Output of a DFT surrogate for known or invented materials

amorphous GeTeS (atomic ratio Ge:Te:S = 54:8:38) by ML-DFT (r2SCAN) (remark: a learned potential made the glass) → static dielectric constant 21.3
amorphous Hf–Zr–Al–Ba–O–N (22.8 at.% Hf, 7.9 at.% Zr, 4.5 at.% Al, 2.2 at.% Ba, 46.9 at.% O and 15.6 at.% N) by ML-DFT (r2SCAN) (remark: a learned potential made the glass) → static dielectric constant 20.7
amorphous Zr–Ta–Al–Ge–O–N (16.6 at.% Zr, 8.5 at.% Ta, 6.4 at.% Al, 3.9 at.% Ge, 50.4 at.% O and 14.2 at.% N) by ML-DFT (r2SCAN) (remark: a learned potential made the glass) → static dielectric constant 20.4
amorphous Nb–O–N (30.4 at.% Nb, 57.1 at.% O and 12.5 at.% N) by ML-DFT (r2SCAN) (remark: a learned potential made the glass) → static dielectric constant 28.5
amorphous Hf–Y–Ti–O (19.1 at.% Hf, 12.8 at.% Y, 3.5 at.% Ti and 64.5 at.% O) by ML-DFT (r2SCAN) (remark: a learned potential made the glass) → static dielectric constant 20.0
amorphous Al–Hf–Si–O (17 at.% Al, 15.9 at.% Hf, 3.3 at.% Si and 63.8 at.% O) by ML-DFT (r2SCAN) (remark: a learned potential made the glass) → static dielectric constant 12.5
amorphous Hf–Ti–O (25 at.% Hf, 8.3 at.% Ti and 66.7 at.% O) by ML-DFT (r2SCAN) (remark: a learned potential made the glass) → static dielectric constant 21.3
amorphous GeTeSe (atomic ratio Ge:Te:Se = 28:49:23) by ML-DFT (r2SCAN) (remark: a learned potential made the glass) → static dielectric constant 18.4
amorphous GeTeSe (atomic ratio Ge:Te:Se = 13:23:64) by ML-DFT (r2SCAN) (remark: a learned potential made the glass) → static dielectric constant 13.4
amorphous Al49Si29Y22 oxide by ML-DFT (r2SCAN) (remark: a learned potential made the glass) → static dielectric constant 8.9
amorphous S13Ag10Hf20Se57 by ML-DFT (r2SCAN) (remark: a learned potential made the glass) → static dielectric constant 17.9
amorphous ScCN (atomic ratio Sc:C:N = 92:5:3, 2.272 g/cc) by ML-DFT (r2SCAN) (remark: a learned potential made the glass) → static dielectric constant 15.5
amorphous Ba–Ti–Pb–Al–O (23.9 at.% Ba, 12.6 at.% Ti, 5.6 at.% Pb, 1.3 at.% Al and 56.6 at.% O) by ML-DFT (r2SCAN) (remark: a learned potential made the glass) → static dielectric constant 15.6
amorphous As39P12In43S6 by ML-DFT (r2SCAN) (remark: a learned potential made the glass) → static dielectric constant 21.0
amorphous Ge40S36Sb24 by ML-DFT (r2SCAN) (remark: a learned potential made the glass) → static dielectric constant 23.8
amorphous Al64Mg20B16 oxynitride with 23% N by ML-DFT (r2SCAN) (remark: a learned potential made the glass) → static dielectric constant 8.4
amorphous Hf–Zr–O–N (22.4 at.% Hf, 14.9 at.% Zr, 38.9 at.% O and 23.8 at.% N) by ML-DFT (r2SCAN) (remark: a learned potential made the glass) → static dielectric constant 25.8
amorphous Si–B–Al–Ti–O (24 at.% Si, 4.9 at.% B, 3.5 at.% Al, 2.4 at.% Ti and 65.3 at.% O) by ML-DFT (r2SCAN) (remark: a learned potential made the glass) → static dielectric constant 4.33
amorphous Sc–Sn–P–O (19.1 at.% Sc, 9.2 at.% Sn, 7.1 at.% P and 64.7 at.% O) by ML-DFT (r2SCAN) (remark: a learned potential made the glass) → static dielectric constant 13.9
amorphous Si80Al20 oxynitride with 64% N by ML-DFT (r2SCAN) (remark: a learned potential made the glass) → static dielectric constant 7.7
amorphous Hf–Zn–W–O (29.1 at.% Hf, 2.3 at.% Zn, 2 at.% W and 66.6 at.% O) by ML-DFT (r2SCAN) (remark: a learned potential made the glass) → static dielectric constant 18.6
amorphous Al–Hf–Si–O (16.6 at.% Al, 14.1 at.% Hf, 5.4 at.% Si and 63.9 at.% O) by ML-DFT (r2SCAN) (remark: a learned potential made the glass) → static dielectric constant 11.5
amorphous Zn68Sn18In14 oxide by ML-DFT (r2SCAN) (remark: a learned potential made the glass) → static dielectric constant 14.2
amorphous Zr–Sr–O (24.5 at.% Zr, 13.2 at.% Sr and 62.3 at.% O) by ML-DFT (r2SCAN) (remark: a learned potential made the glass) → static dielectric constant 18.7